(011) NiAl2O4 surface (space group Imma), from the bulk band edges / ML-hybrid DFT (HSE06) / E_vac − E_VBM 5.76 eV
Ru(Pb) alloy at 850 K / ML-DFT (r2SCAN) / grain boundary segregation free energy -0.99 eV
ScRuCuZn (space group Pmmm), Zn migration by the vacancy mechanism, path: the easiest / ML-r2SCAN on a learned potential's paths / migration energy barrier 0.95 eV
amorphous Cu83Lu17 oxide / ML-r2SCAN with HSE06's shift (remark: a learned potential made the glass; this method failed a lab check) / estimated Tauc bandgap E_g 3.32 eV
Nb3In on top of AlGaN2(0001) / ML-r2SCAN with HSE06 band edges (remark: this method failed a lab check) / n-type Schottky barrier height 1.22 eV
Fe2W3O12 (space group Pc) / ML-r2SCAN+U / bulk modulus K 38.6 GPa
(110) La3ScSe6 surface (space group Cmc21) / ML-DFT (r2SCAN) / E_surf 0.50 J m-2
Mg3Zr9BeN6O13 (space group C2/m) / ML-DFT (r2SCAN) / formation energy per atom -2.82 eV/atom
Na2PSO12 (space group P21/c) / ML-r2SCAN+rVV10 / G 11.8 GPa
(001) LaAuOTe surface (space group P4/nmm), from the bulk band edges / ML-hybrid DFT (HSE06) / E_vac − E_VBM 5.30 eV
(100) Sr7VSi2N9 surface (space group P21/m), from the bulk band edges / ML-hybrid DFT (HSE06) / E_vac − E_VBM 2.47 eV
melt-quenched amorphous MgGeTeS (atomic ratio Mg:Ge:Te:S = 16:26:17:41) / ML-DFT (r2SCAN) (remark: a learned potential made the glass) / static dielectric constant 12.5
LaAs3O9 (space group C2/m), interstitial As, in the growth that favours it most / ML-r2SCAN with HSE06 band edges (remark: further charges may be stable) / defect formation energy at mid-gap 2.37 eV
a-ZrO2 covered by CoAu, with 2 O/nm² at the interface / ML-DFT (r2SCAN) (remark: a learned potential made the glass) / unrelaxed W_sep 1.73 J m-2
melt-quenched amorphous SiCOH (atomic ratio Si:C:O:H = 7:78:5:10, 2.555 g/cm3) / ML-r2SCAN+rVV10 (remark: a learned potential made the glass) / Young's modulus E 302 GPa
Fm-3m Pt(100) on I4/mmm SnF4(001) / ML-r2SCAN+rVV10 with HSE06 band edges (remark: this method failed a lab check) / n-type Schottky barrier height 0.04 eV
(11-23) KSmTe2 surface (space group R-3m), from the bulk band edges / ML-r2SCAN+rVV10 (remark: 4f levels left out) / E_vac − E_VBM 4.64 eV
interface between a-Al0.8Ga0.2O1.5 and single-layer WSe2 / ML-r2SCAN with hybrid band edges (remark: a learned potential made the glass; this method failed a lab check) / CBO (Al0.8Ga0.2O1.5 relative to WSe2) 0.74 eV
interface between a-Hf0.7Y0.3O1.85 and single-layer MoSe2 / ML-r2SCAN with hybrid band edges (remark: a learned potential made the glass; this method failed a lab check) / CBO (Hf0.7Y0.3O1.85 relative to MoSe2) 2.33 eV
amorphous Ti74Zr26 oxide / ML-r2SCAN+rVV10 (remark: a learned potential made the glass) / formation energy -3.40 eV/atom
fcc Cu(110) deposited on trigonal SiO2(10-11), coincidence cell 2 / ML-r2SCAN+rVV10 (remark: this method failed a lab check) / separation work 1.92 J m-2
tetragonal LaOCl(001) deposited on cubic NaBr(100) / ML-r2SCAN+rVV10 with HSE06 band edges / VBO (LaOCl relative to NaBr) -0.69 eV
Zr (space group P63/mmc), antimony dissolved at low concentration / ML-DFT (r2SCAN) / solution energy E_sol (elemental solute reference) -1.50 eV
Na2CoSiO4 (space group P42/m) / ML-r2SCAN+U / G 26.7 GPa
SrLiH3 (space group Pnma), hydrogen vacancy defect (VH) / ML-r2SCAN with HSE06 band edges (remark: further charges may be stable) / (+/0) level relative to the valence band maximum 2.80 eV
melt-quenched amorphous GeAsSe (atomic ratio Ge:As:Se = 25:5:70) / ML-DFT (r2SCAN) (remark: a learned potential made the glass) / static dielectric constant 8.0
Ba2MnGe7Pt3Rh2 (space group C2) / ML-DFT (r2SCAN) / estimated band gap 0.00 eV
amorphous Pd41Ga34Al15Sn10 oxide / ML-r2SCAN+rVV10 (remark: a learned potential made the glass) / formation energy -1.80 eV/atom
melt-quenched amorphous Ti–Ba–O (26.7 at.% Ti, 9.9 at.% Ba and 63.4 at.% O) / ML-r2SCAN+rVV10 (remark: a learned potential made the glass) / Young's modulus E 83 GPa
trigonal TiTe2(0001) deposited on orthorhombic Sc2S3(001) / ML-r2SCAN+rVV10 (remark: this method failed a lab check) / separation work 0.34 J m-2
melt-quenched amorphous AgTe (atomic ratio Ag:Te = 29:71) / ML-r2SCAN+rVV10 (remark: a learned potential made the glass) / Young's modulus E 31.5 GPa
LaMgSn (space group I4/mmm), (112) surface / ML-DFT (r2SCAN) / workfunction 3.69 eV